Estimates, from a fitted model

Typical ML-estimated band-gap energy of MoZnBa2Se6: 1.1 electron volts
Typical ML-estimated coefficient of thermal conductivity of AlPSe3: 1.30 W/(m K)
Typical ML-estimated band-gap energy of RbCeSe4: 1.5 electron volts
Typical ML-estimated band-gap energy of TlSc0.2Cr4.8Se8: 0.49 electron volts